Properties predicted by machine learning (not simulated directly)

When P21/c TaON(111) on Fd-3m Si(100), fit 4 is calculated with ML-r2SCAN+rVV10 with HSE06 band edges, the Ev(film) - Ev(substrate) is -2.26 eV.

We ran ML-r2SCAN+rVV10 with HSE06 band edges on a NaRhO2(0001)/AlInAs2(100) [zincblende (110)] junction and found that its Ev(film) - Ev(substrate) is 0.05 eV.

When a CdTe(110)/PdF4(100) junction is calculated with ML-r2SCAN+rVV10 with HSE06 band edges, the Ev(film) - Ev(substrate) is 1.81 eV.

When a cubic LaAlO3(100)/ε-GaSe(0001) junction is calculated with ML-r2SCAN+rVV10 with HSE06 band edges, the Ev(film) - Ev(substrate) is -0.82 eV.

We ran ML-r2SCAN+rVV10 with HSE06 band edges on a Ba2BiSbO6(01-12)/CaHI(001) junction and found that its Ev(film) - Ev(substrate) is 2.47 eV.

When a LiTa3O8(010)/ZrCoBi(110) junction, coincidence cell 2 is calculated with ML-r2SCAN+rVV10 with HSE06 band edges, the Ev(film) - Ev(substrate) is -3.89 eV.

We ran ML-r2SCAN+rVV10 with HSE06 band edges on a TeO3(01-12)/In2S3(001) junction and found that its Ev(film) - Ev(substrate) is -2.11 eV.

We ran ML-r2SCAN+rVV10 with HSE06 band edges on an InP(110)/Sr3GeO(100) junction and found that its Ev(film) - Ev(substrate) is -0.95 eV.

When a Li2Te(111)/CuInS2(101) junction is calculated with ML-r2SCAN+rVV10 with HSE06 band edges, the Ev(film) - Ev(substrate) is 0.03 eV.

When a RbHoSe2(0001)/CaTe(100) junction is calculated with ML-r2SCAN+rVV10 with HSE06 band edges (remark: 4f levels left out), the Ev(film) - Ev(substrate) is 1.96 eV.

We ran ML-r2SCAN+rVV10 with HSE06 band edges on a Bi2GeO5(100)/ZnSnF6(01-12) junction and found that its Ev(film) - Ev(substrate) is 2.11 eV.

We ran ML-r2SCAN+rVV10 with HSE06 band edges on Fm-3m NaCl(110) on F-43m AlP(110) and found that its Ev(film) - Ev(substrate) is -3.43 eV.

When a CdTe(111)B/CuRhO2(10-14) junction is calculated with ML-r2SCAN+rVV10 with HSE06 band edges, the Ev(film) - Ev(substrate) is 0.26 eV.

We ran ML-r2SCAN+rVV10 with HSE06 band edges on Fm-3m RbCl(110) on F-43m ZnTe(110) and found that its Ev(film) - Ev(substrate) is -3.31 eV.

When a ThOTe(001)/InSbS3(001) junction is calculated with ML-r2SCAN+rVV10 with HSE06 band edges, the Ev(film) - Ev(substrate) is 1.06 eV.

When a CsHgF3(100)/BaF2(111) junction is calculated with ML-r2SCAN+rVV10 with HSE06 band edges, the Ev(film) - Ev(substrate) is 2.14 eV.

When a SrHCl(001)/MgO(100) junction is calculated with ML-r2SCAN+rVV10 with HSE06 band edges, the Ev(film) - Ev(substrate) is -0.96 eV.

We ran ML-r2SCAN+rVV10 with HSE06 band edges on a CaSO4(010)/Sc2S3(001) junction, coincidence cell 2 and found that its Ev(film) - Ev(substrate) is -3.21 eV.

When a Mg3Sb2(0001)/CuGaS2(110) junction is calculated with ML-r2SCAN+rVV10 with HSE06 band edges, the Ev(film) - Ev(substrate) is 0.88 eV.

When a CaMg2N2(0001)/AgScSe2(10-12) junction is calculated with ML-r2SCAN+rVV10 with HSE06 band edges, the Ev(film) - Ev(substrate) is -0.15 eV.

When a Ba3TiS5(001)/KNdS2(10-14) junction is calculated with ML-r2SCAN+rVV10 with HSE06 band edges (remark: 4f levels left out), the Ev(film) - Ev(substrate) is 1.14 eV.

When a BaHBr(001)/Zn2PN3(100) junction is calculated with ML-r2SCAN+rVV10 with HSE06 band edges, the Ev(film) - Ev(substrate) is -0.65 eV.

We ran ML-r2SCAN+rVV10 with HSE06 band edges on an AgI(110)/hexagonal MoTe2(0001) junction and found that its Ev(film) - Ev(substrate) is -0.76 eV.

We ran ML-r2SCAN+rVV10 with HSE06 band edges on a BaMg2P2(0001)/Y2MoO6(100) junction and found that its Ev(film) - Ev(substrate) is 2.21 eV.